README: all listed values are machine-learned estimates of what the stated method would give and should not be cited as calculations or measurements. Some random noise has been added.

The entry for the nearest-neighbour pair of the Re_Si substitutional defect and interstitial Co in Si records the surrogate HSE06 pair stabilization energy (energy saved by combining two neutral defects into a neutral complex) as 1.6 eV.
Surrogate HSE06 puts the neutral-state binding energy for the nearest-neighbour configuration of the Nb_i defect and an extra Pt atom between lattice sites in zinc-blende InP at 1.0 eV.
What does surrogate HSE06 give for the pair dissociation energy (energy needed to split the neutral pair into isolated neutral defects) of the Hf vacancy as a nearest neighbour of Cu at a site normally held by Hf in HfZrO4? -0.18 eV.
Our surrogate HSE06 estimate of the neutral-pair binding energy for the nearest-neighbour configuration of Sr occupying one Si site and Ag substituting for Ge in SiGe (F-43m) is 2.1 eV.
If surrogate r2SCAN is used for an extra O atom between lattice sites at the interface of Si(111) with an overlayer of WB2 (remark: an idealized interface), the resulting best-site segregation energy (interface minus semiconductor interior) is -1.08 eV.
The predicted interfacial segregation energy for interstitial Al at the SiGe(001) face beneath a layer of amorphous HfO1.22N0.52 (remark: an idealized interface; a learned potential made the glass), using surrogate r2SCAN, is -4.1 eV.
For the binding energy (drop in energy from two distant neutral defects to one neutral pair) for a pair of adjacent defects in ZnO (P63mc) comprising P at a site normally held by O and Au occupying one Zn site, the surrogate HSE06 value is 1.8 eV.
For the relaxed separation work (lower of the values for leaving the impurity on the film or on the substrate) for the Ag(111)/SrO-ended cubic perovskite-type SrTiO3(001) stack with Cl at 0.83 monolayer coverage between the layers (remark: not checked against measurements), the surrogate r2SCAN value is 0.6 J/m².
If surrogate HSE06 is used for an extra H atom between lattice sites next to a single Ni interstitial in germanium, the resulting defect binding energy (pair and separate parts all uncharged, positive means bound) is 1.3 eV.
According to surrogate r2SCAN, the relaxed separation energy per unit area for an interface holding N impurities at 1.0e15 cm⁻² between W(110) and SrMoO3(110) (cubic perovskite structure) (remark: not checked against measurements) equals 1.6 J/m².
Surrogate r2SCAN | the WSi2/SiGe(110) heterointerface hosting a single Zn atom replacing Si (remark: an idealized interface) | interface segregation energy (referenced to the dopant inside the semiconductor, negative if the best interface site attracts it) | -0.8 eV
